Approximate values from a learned model for known or invented materials (not simulated directly).

According to ML-r2SCAN+rVV10, MnF2(110) [P42/mnm] on a Pd3B(110) [Pnma] substrate (remark: this method failed a lab check) has a work of interfacial separation of 0.97 J/m².
At the ML-r2SCAN+rVV10 with HSE06 band edges level, the SrHBr(001) [P4/nmm]/MgAl2C2(0001) [P-3m1] heterojunction, lattice match 2 shows a barrier height for holes going from SrHBr to MgAl2C2 of -3.13 eV.
At the ML-r2SCAN with hybrid band edges level, the Al0.6Lu0.4O1.5/GaN heterojunction (remark: a learned potential made the glass; this method failed a lab check) shows a barrier height for electrons going from GaN to Al0.6Lu0.4O1.5 of 2.04 eV.
At the ML-DD-RSH-CAM level, the point defect V_O in BaSc2B4O10 [I41/amd] (remark: further charges may be stable) shows a (+1/0) charge transition level above the VBM of 5.52 eV.
At the ML-r2SCAN+rVV10 level, CdIn4Sb4S [P21] shows an estimated bandgap energy of 0.18 eV.
According to ML-r2SCAN+rVV10 with HSE06 band edges, the HfSiS(001) [P4/nmm]/RbDyS2(10-11) [R-3m] interface (remark: this method failed a lab check; 4f levels left out) has a φBn of 1.75 eV.
At the ML-RPBE level, the (221) intermetallic Al5Rh3 surface [Cmmm] shows a RPBE-calculated adsorption energy E_ads for COOH of -0.95 eV.
At the ML-r2SCAN level, sodium chromium iridium sulfide (Na4CrIr3S8) [Pmma] shows an effective mass of electrons of 1.14 m0.
According to ML-r2SCAN, scandium magnesium tin boride (Sc2MgSnB) [P4/mmm] has a heat of formation of -0.47 eV per atom.
At the ML-r2SCAN level, yttrium platinum boride (YPt3B2) [P63/mmc] shows a B0 of 202 GPa.
At the ML-r2SCAN+rVV10 level, monolayer GaS on graphite shows a work of separation without relaxation of 0.28 J/m².
At the ML-r2SCAN with HSE06 band edges level, S on Al's site in Ga3AlO6 [P-1] (in the growth that favours it most) (remark: further charges may be stable) shows a formation energy with the Fermi level at midgap of 2.45 eV.
According to ML-HSE06, the (001) surface of K2ZnCl4 [Pnma] (from the bulk band edges) has an ionisation energy of 7.46 eV.
According to ML-r2SCAN+rVV10 with HSE06 band edges, Pm-3m LaMg(110) on Pmc21 ScAlN2(110) [wurtzite (10-10)] (remark: this method failed a lab check) has a φBn of 1.42 eV.
According to ML-r2SCAN, the (10-10) intermetallic HfPtGa surface [P-62m] has a WF of 4.27 eV.
At the ML-r2SCAN level, TiGa8Fe7Se7S [P21] shows an estimated bandgap energy of 0.06 eV.
According to ML-r2SCAN+rVV10, lanthanum bismuth copper sulfide (La2BiCuS5) [Pnma] (remark: without LO-TO splitting) has a highest optical phonon frequency at Γ of 329 1/cm.
At the ML model of a dielectric-dependent hybrid+SOC level, β-Al0.25In0.25Ga1.5O3/β-Al0.75In0.5Ga0.75O3 on β-In0.25Ga1.75O3(010) (remark: this method failed a lab check) shows a barrier height for holes going from β-Al0.25In0.25Ga1.5O3 to β-Al0.75In0.5Ga0.75O3 of 0.00 eV.
At the ML-r2SCAN+rVV10 level, a (101)-oriented surface of lanthanum indium selenide (La2InSe) [Cmcm] shows a WF of 3.12 eV.
At the ML-r2SCAN+rVV10 level, the (120) Nb2Fe2AgTe6S4 surface [Pc] shows a surface energy per unit area of 0.35 J/m².
At the ML-r2SCAN level, the (001) intermetallic La4AuRh11 surface [I4/mmm] shows a surface energy per unit area of 1.48 J/m².
At the ML-r2SCAN+rVV10 level, amorphous S56Al23In21 oxide (remark: a learned potential made the glass) shows a Young's modulus E of 57 GPa.
At the ML-r2SCAN+rVV10 with HSE06 band edges level, Td-MoTe2/monolayer MoSi2N4 (remark: this method failed a lab check) shows a φBn of 1.03 eV.
At the ML-r2SCAN level, a crystalline ScTiN2/Al2O3 stack (remark: a learned potential made the glass) shows an ideal work of separation with unrelaxed surfaces of 1.33 J/m².
At the ML-r2SCAN+U and HSE06 level, Np2TaCr3Fe6O18 [Fm-3m] shows a static dielectric constant κ of 18.7.
According to ML-HSE06, the point defect V_O⁰ in Sr2MgTeO6 [C2/m] (O-rich limit) has an energy of formation of 3.69 eV.
According to ML-r2SCAN+rVV10, strontium bismuth lutetium oxide (SrBi2Lu2O7) [Cmc21] has an estimated bandgap energy of 2.63 eV.
At the ML-r2SCAN level, Pd3Mg on amorphous Al2O3 (remark: a learned potential made the glass; this method failed a lab check) shows an effective work function of 4.51 eV.
According to ML-r2SCAN, the point defect V_Al⁰ in intermetallic Sc2NiAl [Fm-3m] (Al-rich limit) has an energy of formation of 1.64 eV.
According to ML-r2SCAN, cadmium beryllium selenide (CdBe2Se3) [Cmc21] has a B0 of 69 GPa.
According to ML-HSE06+SOC, the interface of Al0.25In0.75P with AlSb0.5As0.5 (substrate: InP(001)) (remark: this method failed a lab check) has a barrier height for holes going from In0.75Al0.25P to AlAs0.5Sb0.5 of -0.48 eV.
According to ML-r2SCAN with HSE06's shift, non-crystalline (TiO2)0.761(Al2O3)0.136(CaO)0.102 (remark: a learned potential made the glass; this method failed a lab check) has an estimated optical band gap (Tauc) of 4.17 eV.